Approximate values: calculated results with some random noise added.

For reference, the approximate PBE0 (-/2-) level relative to the valence band maximum for Ta(Hf)–Al(Zr) in ordered Hf0.5Zr0.5O2 (#7, an ordered alloy) is about 5.59 eV.
Next is the AlxGa1−xN (x = 0.625)–AlxGa1−xN (x = 0.75) heterointerface on a (0001) AlN substrate, where approximate HSE06 + spin-orbit coupling puts the Ec(Al0.75Ga0.25N) - Ec(Al0.625Ga0.375N) at about 0.11 eV.
With the approximate r²SCAN+rVV10 with HSE06 band edges functional, the Ec(MoSSe) - Ec(Mo0.25W0.75Te2) for a bilayer with MoSSe on top of MoxW1−xTe2 (x = 0.25) works out to about -0.1 eV.
Here the Eb for (Si(B)–V(N))[2+] formed from Si(B)[+] + V(N)[+] (energy released on pairing) for V(N)–Si(B) in h-BN is given by approximate DFT-HSE06 as 0.45 eV.
For the (0/-) level's depth below the conduction band minimum of V(Mo)–C(S) in 2H-MoS2 (remark: C_S–v_Mo can rearrange into a lower defect), approximate DFT-HSE06 yields about 0.48 eV.
Here the vacancy–solute binding energy (positive values indicate attraction) for Cu migration by the vacancy mechanism in W (Im-3m, bcc, on W's site, paired with a vacancy of W) is given by approximate DFT-r2SCAN as about 0.18 eV.
For the Eb for Fermi energy at mid-gap (energy released on pairing) for V(Ti)–V(O) in rutile (TiO2) (remark: sensitive to the host's soft mode), the approximate DFT-HSE06 value is about 1.49 eV.
For the Eb for neutral pair from neutral constituents (energy released on pairing) of Zr on La's site next to a vacancy of O in hexagonal La2O3 (P-3m1) (remark: a level of Zr_La(0) may be missing), approximate DFT-HSE06 yields 0.3 eV.
Turning to Mo(i) diffusion in Y3Al5O12 (#230, garnet, q=+3, unpaired electrons: 3), the approximate DFT-HSE06 3D migration barrier amounts to 1.85 eV.
With the approximate DFT-HSE06 functional, the Eb for (O(N)–Zn(Ga))[0] formed from O(N)[+] + Zn(Ga)[-] (energy released on pairing) for O on N's site next to Zn on Ga's site in wurtzite GaN (P63mc) works out to about 1.0 eV.
Estimated n-type barrier height for GeS monolayer contacted by NiAl(110) (remark: the sheet didn't stay whole; this method failed a lab check: a barrier's change between two contacts, against spectra) (approximate r²SCAN+rVV10 with HSE06 band edges): 0.98 eV.
In approximate DFT-HSE06, the (2+/+) level's depth below the conduction band minimum associated with V(P)–Si(In) in zinc-blende InP (#216) is about 1.11 eV.
System: La(Hf)–Al(Hf) in monoclinic HfO2 (remark: the host may rearrange around Al_Hf–La_Hf(0)); functional: approximate DFT-HSE06; metastable (0/-) level relative to the valence band maximum: about 1.95 eV.
